Source of all values: a machine-learned model estimating the named method's output, not calculations or measurements. Some random noise has been added.

Note that the surrogate HSE06 total binding energy (neutral cluster relative to all its separate neutral parts, positive if bound) for a complex of one vacancy and three As on adjoining lattice sites in Ge is 4.40 eV.
Surrogate HSE06 predicts the binding energy (neutral pair relative to its separate neutral parts, positive if bound) for a complex of a single N atom replacing Si and Ga substituting for Si at nearest-neighbour separation in Si to be 2.1 eV.
Surrogate HSE06 predicts the sequential binding energy (energy with which the preformed neutral cluster holds one further neutral interstitial) for the Au interstitial trapped by a dopant-vacancy complex of composition C4V in Si to be 3.8 eV.
Entry for SiGe, ordered as zinc blende (the real alloy is random) containing a single Co interstitial and Sc occupying one Ge site as nearest neighbours: surrogate HSE06 association energy (energy released on pairing, with all species neutral) = 1.9 eV.
Modelling a defect pair in silicon with a vacant lattice site next to one Ba atom in place of a host Si atom with surrogate HSE06, one finds that the binding energy (drop in energy from two distant neutral defects to one neutral pair) is about 3.4 eV.
When germanium containing Re substituting for Ge and Li at a site normally held by Ge as nearest neighbours is treated with surrogate HSE06, the binding energy (energy released when two neutral defects form a neutral pair) is about 2.0 eV.
Checked the surrogate HSE06 binding energy (cost of moving the two defects far apart, all species neutral) for P on the Si sublattice with the O_Ge substitutional defect as its nearest neighbour in SiGe, ordered as zinc blende (the real alloy is random) and got 1.50 eV.
Method: surrogate HSE06; property: stepwise interstitial binding energy; structure: a cluster of three Ga substituted next to a vacancy in Ge (Fd-3m) after capturing one Li atom in an interstitial position (remark: all defects neutral); value: 1.2 eV.
Q: What is the surrogate HSE06 neutral binding energy (referenced to the two isolated neutral defects, positive if pairing is favoured) for Hf on the Ge sublattice and interstitial B on neighbouring sites in SiGe, ordered as zinc blende (the real alloy is random)? A: 3.52 eV.
The value we adopt for the surrogate HSE06 binding energy (neutral pair relative to its separate neutral parts, positive if bound) of vanadium substituting for Ge paired with S at a site normally held by Ge at nearest-neighbour distance in SiGe, ordered as zinc blende (the real alloy is random) is about 0.96 eV.
If you need the binding energy (cost of moving the two defects far apart, all species neutral) for a complex of S at a site normally held by Si and a single Cd atom replacing Ge at nearest-neighbour separation in SiGe, ordered as zinc blende (the real alloy is random), surrogate HSE06 gives about 2.70 eV.
